ML estimates for materials that may not exist (not first-principles results):

When MoZnMg2O6 (Immm, No. 71) is calculated with ML-r2SCAN meta-GGA (remark: without LO-TO splitting), the highest-frequency Γ mode without LO–TO splitting is 831 cm^-1.